compound & functional & remark & ideal work of separation [J m-2] \\
\hline
Fm-3m TbN(100) on P-4m2 InGaP2(100) [zincblende (110)] & ML-r2SCAN+rVV10 & this method failed a lab check & 0.79 \\
RbNdS2(0001) on a Rh(111) substrate, coincidence cell 2 & ML-r2SCAN+rVV10 & this method failed a lab check & 0.48 \\
NiAl(110) on an Y2Ti2O7(110) substrate & ML-r2SCAN+rVV10 & this method failed a lab check & 0.88 \\
SrCN2(01-12) on a SnSb2Te4(0001) substrate & ML-r2SCAN+rVV10 & this method failed a lab check & 0.29 \\
Immm V3B4(001) on P21/c BaO2H2(10-1) & ML-r2SCAN+rVV10 & this method failed a lab check & 1.47 \\
P21/m PbTi3O7(101) on Fm-3m CaO(100) & ML-r2SCAN+rVV10 & this method failed a lab check & 0.96 \\
NbC(100) on an Au(111) substrate & ML-r2SCAN+rVV10 & this method failed a lab check & 1.73 \\
I41/amd Sn(110) on I4/m Hf5Te4(110) & ML-r2SCAN+rVV10 & this method failed a lab check & 1.00 \\
I4/mmm Ca4P2O(001) on Pmn21 Ag3PS4(100) & ML-r2SCAN+rVV10 & this method failed a lab check & 0.93 \\
TiNiSn(110) on a MoO3(100) substrate & ML-r2SCAN+rVV10 & this method failed a lab check & 2.00 \\
ScAs(100) on a CuGaSe2(101) substrate & ML-r2SCAN+rVV10 & this method failed a lab check & 0.59 \\
V2C(110) on an AlGa3N4(010) [wurtzite (11-20)] substrate & ML-r2SCAN+rVV10 & this method failed a lab check & 3.60 \\